Approximate values from a learned model for materials that may not exist (not simulated directly):

| Crystal | Symmetry | Method | Result |
|---|---|---|---|
| intermetallic Ta3MnAl4Fe7 | Pnnm, no. 58 | ML-DFT (r2SCAN) | free-carrier plasma frequency 2.0 eV |
| Sc2Mg7N (scandium magnesium nitride) | P-3m1, no. 164 | ML-DFT (r2SCAN) | free-carrier plasma frequency 4.2 eV |
| intermetallic Ti3Au2Ga3 | Immm, no. 71 | ML-DFT (r2SCAN) | free-carrier plasma frequency 2.9 eV |
| Zr5Ru6Sb | Immm | ML-DFT (r2SCAN) | free-carrier plasma frequency 2.8 eV |
| Mn3PrP2 (manganese praseodymium phosphide) | Pmc21, no. 26 | ML-DFT (r2SCAN) | free-carrier plasma frequency 1.3 eV |
| CuBi2S2 (copper bismuth sulfide) | P21/m, no. 11 | ML-r2SCAN+rVV10 | free-carrier plasma frequency 2.6 eV |
| intermetallic V5WMo4 | P4/mmm, no. 123 | ML-DFT (r2SCAN) | free-carrier plasma frequency 7.1 eV |
| Fe6BeB2 (iron beryllium boride) | I4/mcm, no. 140 | ML-DFT (r2SCAN) | free-carrier plasma frequency 3.9 eV |
| intermetallic Sr5Ga5Bi | P-6m2, no. 187 | ML-DFT (r2SCAN) | free-carrier plasma frequency 1.4 eV |
| intermetallic Mn3Fe3Ga2 | Pmmm, no. 47 | ML-DFT (r2SCAN) | unscreened plasma frequency ω_p from the r²SCAN functional 3.6 eV |
| Hf2Cr2N3 | C2/m | ML-DFT (r2SCAN) | free-carrier plasma frequency 2.2 eV |
| intermetallic YHfZrPd | P4mm, no. 99 | ML-DFT (r2SCAN) | free-carrier plasma frequency 3.6 eV |